Li4CrNbW2O12 (space group P1); ML-r²SCAN; electron DOS effective mass 1.4 m₀
Mn9Al2Ge8O24(OH)8 (space group P-1); ML-r2SCAN+U; electron DOS effective mass 0.4 m₀
indium tin oxide In2SnO5 (space group Pbcn); ML-r2SCAN+rVV10; electron DOS effective mass 0.20 m₀
P12H26Br2CaN6O8 (space group P-1); ML-r2SCAN+rVV10; electron DOS effective mass 3 m₀
cesium potassium zirconium fluoride Cs2KZrF7 (space group P2/c); ML-r²SCAN; electron DOS effective mass 1.9 m₀
La2GeTaN5 (space group Cmc2_1); ML-r²SCAN; electron DOS effective mass 0.5 m₀
barium strontium lead telluride BaSr2PbTe4 (space group Cmmm); ML-r²SCAN; electron DOS effective mass 0.7 m₀
Tl3B7O14 (space group Cc); ML-r2SCAN+U; electron DOS effective mass 3 m₀
cesium gold bromide CsAuBr2 (space group R-3m); ML-r2SCAN+rVV10; electron DOS effective mass 0.7 m₀
ZnLaCrVO6 (space group Pc); ML-r2SCAN+U; electron DOS effective mass 7 m₀
HfZr2O6 (space group C2/c); ML-r²SCAN; electron DOS effective mass 4 m₀
lithium cesium yttrium chloride LiCsYCl5 (space group C2/c); ML-r2SCAN+rVV10; electron DOS effective mass 3 m₀